crystal & space group & case & method & remark & result \\
\hline
Rh & Fm-3m & dilute Nb solute & ML-r2SCAN & - & heat of solution with respect to the pure elemental solute -2.0 eV \\
NiHf$_{6}$Sb$_{2}$ & #189 & - & ML-r2SCAN & - & formation energy -0.5 eV atom⁻¹ \\
Cu$_{4}$Mg$_{8}$Y & #139 & (001) slab & ML-r2SCAN & - & E$_{surf}$ 1.0 J/m2 \\
InLiSb$_{4}$ & #62 & (101) slab & ML-r2SCAN+rVV10 & - & IP 4.2 eV \\
CaPt4Si2 & P42/mnm & (211) surface & ML-r2SCAN & - & vacuum work function 4.4 eV \\
amorphous SiO$_{2}$/HfO$_{2}$ interface modified by a layer of germanium oxide & - & - & ML-r2SCAN & a learned potential made the glass; this method failed a lab check; the HfO2 is largely crystalline & threshold voltage shift -0.06 V \\
Ga$_{4}$Ni$_{6}$La & #187 & - & ML-r2SCAN & - & electrical resistivity at 300 K 27 micro-ohm cm \\
C$_{17}$H$_{12}$N$_{2}$O & #2 & O-site vacancy & ML-DD-RSH-CAM & further charges may be stable & (0/+) defect level above the top of the valence band 1.5 eV \\
orthorhombic yttrium fluoride (101)/cubic cadmium sulfide (110) junction & - & - & ML-r2SCAN+rVV10 & this method failed a lab check & work of interfacial separation 0.5 J/m2 \\
Nb$_{2}$Ti$_{3}$N$_{6}$ & #164 & single Nb ↔ Ti site swap, charge: 0 & ML-r2SCAN & - & formation energy of a close antisite pair -0.3 eV \\
stack with a mixed oxide of strontium (75%) and aluminum (25%) between amorphous SiO$_{2}$ and amorphous HfO$_{2}$ & - & - & ML-r2SCAN & a learned potential made the glass; this method failed a lab check; the HfO2 is largely crystalline & threshold voltage shift -0.89 V \\
BaLi$_{2}$Te$_{2}$ & #164 & - & ML-r2SCAN & - & estimated electronic band gap 2.5 eV \\
amorphous Ti$_{0.82}$Pb$_{0.18}$O$_{x}$ & - & - & ML-r2SCAN+rVV10 & a learned potential made the glass & Young's modulus (Y) 94 GPa \\
Fm-3m Pt(111) on F-43m AlSb(111)A, fit 2 & - & - & ML-r2SCAN+rVV10 & this method failed a lab check & work of interfacial separation 3.2 J/m2 \\
amorphous B54Al46 oxynitride with 28% N & - & - & ML-r2SCAN+rVV10 & a learned potential made the glass & ΔE$_{f}$ -2.3 eV atom⁻¹ \\
Mo$_{2}$Ni$_{3}$O$_{6}$ & #12 & (20-1) slab, from the bulk band edges & ML-r2SCAN+U+rVV10 & - & IP 4.9 eV \\
K2PaAs2O7 & C2/m & - & ML-r2SCAN+U & - & average electron effective mass 10 m_0 \\
VWReS6 & P21/m & temperature: 300 & ML-r2SCAN+rVV10 & - & average LTC at room temperature excluding isotope scattering, from r2SCAN Boltzmann transport calculations 55 W/(m·K) \\
monolayer bismuth telluride in contact with niobium(110) & - & - & ML-r2SCAN+rVV10 & - & unrelaxed work of adhesion 3.5 J/m2 \\
cubic Dy₄PdGa₁₂ & Im3̄m & - & ML-r2SCAN & - & Drude plasma frequency 3.5 eV \\
Al3Sc(111) on TiO2-ended BaTiO3(001) (cubic perovskite structure) & - & - & ML-r2SCAN+rVV10 & this method failed a lab check & work of separation (WoS) 1.7 J/m2 \\
amorphous Mo45W36La19 oxide & - & - & ML-r2SCAN+rVV10 & a learned potential made the glass & dens. 5.3 g/cc \\
nickel monoaluminide (110) on a zinc gallate (001) substrate & - & - & ML-r2SCAN+rVV10 with HSE06 band edges & - & n-type barrier height 0.6 eV \\
BaSm2PtO5 & I4/mcm & - & ML-r2SCAN & - & r2SCAN-calculated ε$_{inf}$ 5.2 \\